Values estimated by a neural network for known or invented materials (not simulated directly).

We ran ML-r²SCAN+U on cesium mercury titanium oxide (Cs2HgTiO4) (space group #11) (T/K = 300) and found that its isotopically pure lattice thermal conductivity is 0.79 W/(m K).